Calculated results with some random noise added

2H-MoS2, Va_S–P_S / approximate HSE06 (remark: P_S–v_S(-3) has its parts in two layers) / binding energy of the complex (energy released on pairing) for P_S[-] + Va_S[2-] ⇌ (P_S-Va_S)[3-] 0.16 eV
monoclinic ZrO2 [P21/c], diffusion of the Ta_Zr-Va_Zr complex, charge state -3 / approximate HSE06 / migration energy along [0 0 1] 3.74 eV
alpha-Al2O3, Y_Al–C_O / approximate HSE06 / binding energy of the complex (energy released on pairing) for C_O[-] + Y_Al[0] ⇌ (C_O-Y_Al)[-] -0.53 eV
β-Ga2O3 [C2/m], Hf on Ga's site next to Zn on Ga's site / approximate HSE06 / binding energy of the complex (energy released on pairing) for Hf_Ga[+] + Zn_Ga[0] ⇌ (Hf_Ga-Zn_Ga)[+] 0.26 eV
Si, Sn_Si–In_Si / approximate HSE06 / binding energy of the complex (energy released on pairing) for In_Si[0] + Sn_Si[0] ⇌ (In_Si-Sn_Si)[0] 0.27 eV
NiSi2 [Fm-3m], Ta migration by the vacancy mechanism, fluorite-type, on Ni's site, paired with a vacancy of Ni / approximate r2SCAN (remark: In r2SCAN the search met a form with two or more host atoms on other elements' sites, 1.7 eV under the path's top) / three-dimensional migration energy 2.34 eV
monoclinic HfO2 [P21/c], Nb on Hf's site next to Sc on Hf's site / approximate HSE06 / binding energy of the complex (energy released on pairing) for Nb_Hf[+] + Sc_Hf[0] ⇌ (Nb_Hf-Sc_Hf)[+] 0.16 eV
4H-SiC [P63mc], F on C's site next to P on Si's site / approximate HSE06 / binding energy of the complex (energy released on pairing) for EF at midgap 0.27 eV
rhombohedral perovskite LaAlO3, Va_Al–Sr_La / approximate HSE06 (remark: the host may rearrange around Sr_La–v_Al(+1); a lower state of Sr_La–v_Al(+1) may be missing; the host may rearrange around v_Al(+2); a lower state of v_Al(+2) may be missing) / binding energy of the complex (energy released on pairing) for EF at the VBM 0.93 eV
cubic Sc2O3, Va_Sc–Al_Sc / approximate HSE06 / binding energy of the complex (energy released on pairing) for Al_Sc[0] + Va_Sc[3-] ⇌ (Al_Sc-Va_Sc)[3-] -0.09 eV
AlAs, interstitial Sn (Sn_i) diffusion, charge state 0 / approximate r2SCAN / three-dimensional migration energy 1.21 eV
anatase (TiO2), H_i–Va_Ti / approximate HSE06 / binding energy of the complex (energy released on pairing) for Va_Ti[4-] + H_i[+] ⇌ (Va_Ti-H_i)[3-] 1.08 eV
InGaZnO4 [P2/m], Si on Ga's site next to a vacancy of O, an ordered alloy / approximate HSE06 / (3+/+) thermodynamic transition level above the valence band edge 2.93 eV
rutile GeO2 [P42/mnm], F on O's site next to a vacancy of Ge / approximate HSE06 (remark: F_O–v_Ge(+1) can rearrange into a lower defect; the host may rearrange around F_O–v_Ge(+1); the host may rearrange around F_O–v_Ge(0); F_O–v_Ge can rearrange into a lower defect) / (+/0) thermodynamic transition level above the valence band edge 1.36 eV
cubic BAs [F-43m], Be on B's site next to interstitial H / approximate HSE06 / binding energy of the complex (energy released on pairing) for Be_B[-] + H_i[-] ⇌ (Be_B-H_i)[2-] -0.53 eV
zinc-blende ZnS [F-43m], diffusion of the In_Zn-Va_Zn complex, charge state -1 / approximate r2SCAN / three-dimensional migration energy 1.03 eV
bixbyite In2O3 [Ia-3], Mo on In's site next to Sn on In's site / approximate HSE06 (remark: at or just beyond a band edge in HSE06) / (2+/+) thermodynamic transition level above the valence band edge 2.71 eV
α-quartz SiO2, Va_O–Sn_Si / approximate HSE06 / binding energy of the complex (energy released on pairing) for Sn_Si[0] + Va_O[0] ⇌ (Sn_Si-Va_O)[0] 1.8 eV
AlN, C_N–Be_Al / approximate HSE06 / binding energy of the complex (energy released on pairing) for EF at the CBM -0.88 eV
cubic Y2O3, Va_O–F_O / approximate HSE06 (remark: at or just beyond a band edge in HSE06) / (2-/3-) thermodynamic transition level above the valence band edge 6.1 eV
GaN, Mg_Ga–Li_Ga / approximate HSE06 / (-/2-) thermodynamic transition level below the conduction band edge 1.99 eV
zinc-blende BN [F-43m], interstitial He (He_i) diffusion, charge state 0 / approximate r2SCAN / three-dimensional migration energy 2.49 eV
CdTe, interstitial O (O_i) diffusion, charge state -2 / approximate HSE06 (remark: The lowest form's or the saddle's largest moves, in the smaller cell and then in HSE06, add up to over 0.8 Å, so HSE06's value is less sure) / three-dimensional migration energy 1.05 eV
tetragonal SnO [P4/nmm], interstitial Be (Be_i) diffusion, charge state +2 / approximate HSE06 / (0 0 1) in-plane migration barrier 0.32 eV
wurtzite BeO [P63mc], diffusion of the Zn_Be-Va_Be complex, charge state -2 / approximate r2SCAN / (0 0 1) in-plane migration barrier 1.87 eV
β-Si3N4 [P63/m], O_i–Si_N / approximate HSE06 (remark: Si_N–O_i can rearrange into a lower defect) / binding energy of the complex (energy released on pairing) for neutral defects 4.49 eV
Ag, diffusion of the Co_Ag-Va_Ag complex / approximate r2SCAN / three-dimensional migration energy 0.56 eV
GaAs, In_Ga–B_Ga / approximate HSE06 / binding energy of the complex (energy released on pairing) for EF at the CBM -0.04 eV
sinoite (Si2N2O), O_N–Al_Si / approximate HSE06 (remark: the host may rearrange around Al_Si–O_N(-2)) / (0/2-) thermodynamic transition level above the valence band edge 5.89 eV
monoclinic ordered Hf0.5Zr0.5O2 [Pc], Va_O–Si_Hf, an ordered alloy / approximate HSE06 / binding energy of the complex (energy released on pairing) for EF at midgap 1.27 eV
hexagonal La2O3 [P-3m1], Sr_La–N_O / approximate HSE06 (remark: N_O–Sr_La(+6) may not be converged; the host may rearrange around N_O(+7); N_O(+7) may not be converged) / binding energy of the complex (energy released on pairing) for N_O[7+] + Sr_La[-] ⇌ (N_O-Sr_La)[6+] 0.67 eV
Pt, diffusion of the Nb_Pt-Va_Pt complex / approximate r2SCAN (remark: The lowest form has the vacancy as far from the guest as the definition allows, so they may repel, and be kept together only by the definition) / three-dimensional migration energy 2.25 eV